{"compound": "PtCo7", "space_group": "P4/mmm", "method": "ML-r2SCAN meta-GGA", "fractional change in magnetic moment per fractional change in volume": 0.40}
{"compound": "Ba2LiGa2H2N3", "space_group": "R-3", "system": "at 300 K", "method": "ML-r2SCAN meta-GGA", "Cv-weighted anharmonic phonon linewidth as % of frequency": 3.47}
{"compound": "Be2SbN3", "space_group": "Cmc21", "method": "ML-r2SCAN meta-GGA", "vibrational contribution to the free energy at 1000 K [meV/atom]": -101}
{"compound": "HfW2O8 (hafnium tungstate)", "space_group": "P-3m1", "method": "ML-r2SCAN meta-GGA", "VB1–VB2 splitting [eV]": 0.000}